Values estimated by a neural network.

ML-r2SCAN+rVV10 gives orthorhombic HfSb$_{4}$PdRh (001) [Pmmn] a surface energy of 0.81 J/m2.